Surrogate-model predictions

## 4H-silicon carbide, Ni–Cl defect pair (Ni_i–Cl_C)
ML-estimated HSE results
complex binding energy (energy released on pairing) for (Cl_C–Ni_i)^2+ from Cl_C^2+ + Ni_i^0: 0.96 eV

## wurtzite gallium nitride, Cu–W defect pair (Cu_i–W_Ga)
ML-predicted HSE results
complex binding energy (energy released on pairing) for (W_Ga–Cu_i)^3+ from W_Ga^2+ + Cu_i^+: -0.54 eV